monolayer BiOI on HfTe2 by ML-r2SCAN+rVV10 with HSE06 band edges (remark: this method failed a lab check) → electron injection barrier 0.0 eV
vanadium ditelluride–WSSe monolayer (Se side down) interface by ML-r2SCAN+rVV10 with HSE06 band edges (remark: this method failed a lab check) → electron injection barrier 1.5 eV
aluminum (100)–gallium(II) sulfide monolayer interface by ML-r2SCAN+rVV10 with HSE06 band edges (remark: this method failed a lab check) → electron injection barrier 0.8 eV
antimony (0001)–bismuth oxychloride monolayer interface by ML-r2SCAN+rVV10 with HSE06 band edges (remark: this method failed a lab check) → electron injection barrier 0.0 eV
monolayer SnO on CuZn(110) by ML-r2SCAN+rVV10 with HSE06 band edges (remark: this method failed a lab check) → electron injection barrier 1.4 eV
iridium (110)–bismuth oxychloride monolayer interface by ML-r2SCAN+rVV10 with HSE06 band edges (remark: this method failed a lab check) → electron injection barrier -0.2 eV
monolayer GeS on Pd(100) by ML-r2SCAN+rVV10 with HSE06 band edges (remark: this method failed a lab check) → electron injection barrier 1.0 eV
monolayer WSSe (Se side down) on Ru(10-11) by ML-r2SCAN+rVV10 with HSE06 band edges (remark: this method failed a lab check) → electron injection barrier 1.0 eV
indium (101)–molybdenum ditelluride monolayer interface by ML-r2SCAN+rVV10 with HSE06 band edges (remark: this method failed a lab check) → electron injection barrier 0.4 eV
bismuth (0001)–titanium trisulfide monolayer interface by ML-r2SCAN+rVV10 with HSE06 band edges (remark: this method failed a lab check) → electron injection barrier 0.2 eV
cobalt disilicide (111)–hafnium disulfide monolayer interface by ML-r2SCAN+rVV10 with HSE06 band edges (remark: this method failed a lab check) → electron injection barrier 0.4 eV
rhodium ditelluride–WSSe monolayer (S side down) interface by ML-r2SCAN+rVV10 with HSE06 band edges (remark: this method failed a lab check) → electron injection barrier 0.9 eV
PtTe–platinum ditelluride monolayer interface by ML-r2SCAN+rVV10 with HSE06 band edges (remark: this method failed a lab check) → electron injection barrier 0.8 eV
silver (110)–WSi2N4 monolayer interface by ML-r2SCAN+rVV10 with HSE06 band edges (remark: this method failed a lab check) → electron injection barrier 0.5 eV
monolayer BiOI on Sb(01-12) by ML-r2SCAN+rVV10 with HSE06 band edges (remark: this method failed a lab check) → electron injection barrier -0.3 eV
monolayer PtTe2 on Pb(110) by ML-r2SCAN+rVV10 with HSE06 band edges (remark: this method failed a lab check) → electron injection barrier 0.6 eV
monolayer BiOI on As(0001) by ML-r2SCAN+rVV10 with HSE06 band edges (remark: this method failed a lab check) → electron injection barrier -0.2 eV
monolayer MoSSe (S side down) on HfSiS by ML-r2SCAN+rVV10 with HSE06 band edges (remark: this method failed a lab check) → electron injection barrier 0.5 eV
hafnium (0001)–MoSi2N4 monolayer interface by ML-r2SCAN+rVV10 with HSE06 band edges (remark: this method failed a lab check) → electron injection barrier 0.1 eV
nickel ditelluride–bismuth oxybromide monolayer interface by ML-r2SCAN+rVV10 with HSE06 band edges (remark: this method failed a lab check) → electron injection barrier -0.2 eV
zirconium ditelluride–titanium trisulfide monolayer interface by ML-r2SCAN+rVV10 with HSE06 band edges (remark: this method failed a lab check) → electron injection barrier 0.4 eV
Td-MoTe2–MoSSe monolayer (Se side down) interface by ML-r2SCAN+rVV10 with HSE06 band edges (remark: this method failed a lab check) → electron injection barrier 1.1 eV
gold (111)–platinum diselenide monolayer interface by ML-r2SCAN+rVV10 with HSE06 band edges (remark: this method failed a lab check) → electron injection barrier 0.8 eV
1T-TaS2–hafnium diselenide monolayer interface by ML-r2SCAN+rVV10 with HSE06 band edges (remark: this method failed a lab check) → electron injection barrier 0.5 eV
nickel disilicide (111)–bismuth oxyiodide monolayer interface by ML-r2SCAN+rVV10 with HSE06 band edges (remark: this method failed a lab check) → electron injection barrier -0.2 eV
monolayer α-In2Se3 (tetrahedral In down) on Bi(0001) by ML-r2SCAN+rVV10 with HSE06 band edges (remark: this method failed a lab check) → electron injection barrier 0.3 eV
monolayer WS2 on Ag(100) by ML-r2SCAN+rVV10 with HSE06 band edges (remark: this method failed a lab check) → electron injection barrier 0.5 eV
titanium nitride (110)–tungsten disulfide monolayer interface by ML-r2SCAN+rVV10 with HSE06 band edges (remark: this method failed a lab check) → electron injection barrier 0.3 eV
vanadium (110)–hafnium disulfide monolayer interface by ML-r2SCAN+rVV10 with HSE06 band edges (remark: this method failed a lab check) → electron injection barrier 0.5 eV
monolayer phosphorene on TiSe2 by ML-r2SCAN+rVV10 with HSE06 band edges (remark: this method failed a lab check) → electron injection barrier 1.3 eV
niobium (110)–tin monoxide monolayer interface by ML-r2SCAN+rVV10 with HSE06 band edges (remark: this method failed a lab check) → electron injection barrier 1.6 eV
monolayer GeSe on Os(0001) by ML-r2SCAN+rVV10 with HSE06 band edges (remark: this method failed a lab check) → electron injection barrier 0.9 eV